{"compound": "In", "space_group": "I4/mmm", "system": "dilute Ir solute", "method": "ML-r²SCAN", "dissolution energy from the elemental solute [eV]": 0.75}
{"compound": "Y8MnFe4Sc3O24", "space_group": "No. 9", "method": "ML-r²SCAN", "estimated band gap [eV]": 0.83}
{"compound": "Ge7Sn channel with an amorphous Ca2Ta2O7 dielectric", "method": "ML-r2SCAN with hybrid band edges", "remark": "a learned potential made the glass; this method failed a lab check", "conduction band offset (CBO, barrier for electrons) [eV]": 2.89}
{"compound": "Mg3Y2Au2N6", "space_group": "No. 15", "system": "Hf_Y", "method": "ML-HSE", "remark": "further charges may be stable", "acceptor level (0/-) above Ev [eV]": 1.95}
{"compound": "BaNiO2", "space_group": "No. 152", "method": "ML-r²SCAN", "ion-clamped dielectric constant": 5.02}
{"compound": "Zr15VSi14Ge2", "space_group": "No. 8", "method": "ML-r²SCAN", "plasma energy ħω_p [eV]": 2.20}
{"compound": "Ba6Bi2PSe", "space_group": "No. 14", "method": "ML-GGA-PBEsol", "intrinsic resistivity at 300 K [uOhm cm]": 167}
{"compound": "amorphous 57GeO2-43ZnO (mol%)", "method": "ML-r2SCAN with HSE06's shift", "remark": "a learned potential made the glass; this method failed a lab check", "estimated Eg (Tauc) [eV]": 3.43}
{"compound": "Sr9In4Ga4Cu12Ag24", "space_group": "No. 47", "method": "ML-r2SCAN, from the Fermi surface", "mean intraband plasma frequency [eV]": 4.11}
{"compound": "Zn13Te3", "space_group": "No. 227", "system": "(210) slab", "method": "ML-r²SCAN", "r²SCAN adsorption energy of O [eV]": -0.27}
{"compound": "Y0.5Bi0.5Al0.75Sc0.25O3/BaTiO3 (substrate: NaNbO3(001))", "method": "an ML model of a dielectric-dependent hybrid + SOC", "remark": "this method failed a lab check", "Ev(Y0.5Bi0.5Al0.75Sc0.25O3) - Ev(BaTiO3) [eV]": 0.69}
{"compound": "BaBiO3", "space_group": "P21/c", "system": "Bi and Ba on each other's sites, charge: 0", "method": "ML-r²SCAN", "ΔE for site exchange of a nearby atom pair [eV]": 1.37}
{"compound": "AgSr2GaBr6", "space_group": "No. 146", "method": "ML-r2SCAN+rVV10", "hole effective mass mp* [m0]": 1.94}
{"compound": "AlP/Al0.5Ga0.5As0.875P0.125 (substrate: Al0.4375Ga0.5625P(001))", "method": "ML-HSE06 + SOC", "remark": "this method failed a lab check", "Ev(AlP) - Ev(Al0.5Ga0.5As0.875P0.125) [eV]": -0.95}
{"compound": "AgInSeTe", "space_group": "No. 9", "system": "V_In, at the chemical potential limit most favorable to the defect", "method": "ML-r2SCAN with HSE06 band edges", "remark": "further charges may be stable", "formation energy with the Fermi level at midgap [eV]": 1.97}
{"compound": "FrK6AsI3F3", "space_group": "Cc", "method": "ML-r2SCAN+rVV10", "bulk modulus K [GPa]": 16.5}